Task: estimate the ML-r2SCAN with HSE06 band edges result for Sn_In in tetragonal Cu2InGaS4 (space group I-4) (remark: further charges may be stable).
Answer: charge-state transition level (0/1-) referenced to the VBM 1.5 eV

Q: What does ML-r2SCAN with HSE06 band edges give for Bi_S in rhombohedral cuprous thiocyanate (CuSCN) (space group R3m) (remark: further charges may be stable)?
A: The charge-state transition level (0/1-) referenced to the VBM is 1.3 eV.

Task: estimate the ML-DFT-HSE06 result for Cl_O in orthorhombic barium digermanate (BaGe2O5) (space group Cmce) (remark: further charges may be stable).
Answer: charge-state transition level (0/1-) referenced to the VBM 3.8 eV

Task: estimate the ML-DD-RSH-CAM result for V_P in rhombohedral CdIn4P4S (space group R3m) (remark: further charges may be stable).
Answer: charge-state transition level (0/1-) referenced to the VBM 1.3 eV